Estimates, from a fitted model

Columns: ML-estimated c-axis length [ångströms]; ML-estimated thermal conductivity [W/(m K)]; ML-estimated Young's modulus [gigapascals]
Ba<sub>0.1</sub>MnPb<sub>0.9</sub>O<sub>3</sub> (space group P6<sub>3</sub>/mmc) | 8.57 1.8 120
Ru2ErC2 (space group No. 127) | 6.15 20 230
Al<sub>2</sub>Ru<sub>2</sub>Tm (space group I4/mmm) | 10.43 28 160
CoHf<sub>4</sub>Tb (space group P6/mmm) | 5.44 4.0 90
Cl<sub>6</sub>HgPdTl<sub>2</sub> (space group I4/mmm) | 9.91 0.48 22
Ge<sub>2</sub>Li<sub>3</sub> (space group R-3m) | 19.42 15 65
MnScSn (space group P6<sub>3</sub>mc) | 5.72 3.4 120
Gd<sub>0.3</sub>Y<sub>0.7</sub>Ni<sub>3</sub> (space group R-3m) | 24.84 16 160
HgPRbS<sub>4</sub> (space group I4<sub>1</sub>/acd) | 11.70 0.64 26
P<sub>2</sub>Pt<sub>2</sub>Tm (space group I4/mmm) | 9.24 17 150
V<sub>2</sub>As<sub>0.57</sub>Se<sub>0.43</sub>C (space group P6<sub>3</sub>/mmc) | 13.08 17 260
Bi<sub>2</sub>Fe<sub>2</sub>Lu (space group I4/mmm) | 9.58 6.9 77
BiO<sub>19</sub>P<sub>7</sub> (space group P321) | 11.65 2.2 77
In4NiTbGe2 (space group No. 166) | 21.56 21 90
CoLa<sub>2</sub>O<sub>6</sub>Zn (space group R-3) | 13.62 3.0 140
GeOsPt (space group P-62m) | 4.356 5.1 190
BaFe<sub>2</sub>Nd<sub>2</sub>O<sub>7</sub> (space group R32) | 15.58 3.4 180
Ge<sub>2</sub>HfNa<sub>4</sub> (space group R-3m) | 23.42 1.3 33
Mn<sub>3</sub>Ba<sub>2</sub>S<sub>1.79</sub>Se<sub>0.21</sub> (space group R-3m) | 17.25 1.8 65
NaAg5Se3 (space group P4/nbm) | 6.28 0.26 36
O<sub>8</sub>Pb<sub>2</sub>SrV<sub>2</sub> (space group I4<sub>1</sub>cd) | 10.21 1.3 66
BaCo<sub>4</sub>Y (space group P6/mmm) | 6.07 9 67
Er<sub>2</sub>O<sub>2</sub>Sc (space group I4/mmm) | 11.88 10 160
Br<sub>5</sub>Mn<sub>2</sub>Rb (space group I4/mcm) | 9.97 0.8 16
NCl3 (space group P63/m) | 8.62 1.6 11
BLiMnO<sub>11</sub>P<sub>2</sub> (space group P6<sub>1</sub>22) | 11.00 3.6 60
Rb<sub>1.44</sub>Mn<sub>4.62</sub>Ti<sub>3.38</sub>O<sub>16</sub> (space group I4/m) | 7.06 2.5 160
Ca<sub>3</sub>H<sub>2</sub>O<sub>5</sub>Yb<sub>2</sub> (space group I4/mmm) | 13.29 3.0 130
EuLiO<sub>5</sub>RbTa (space group P4/nmm) | 8.49 2.7 120